Estimated by a model fitted to DFT

compound, functional, remark, separation work [J m-2]
BaPd(010)/tetragonal BaTiO3(100) interface, ML-r²SCAN+rVV10, this method failed a lab check: work of separation, 1.2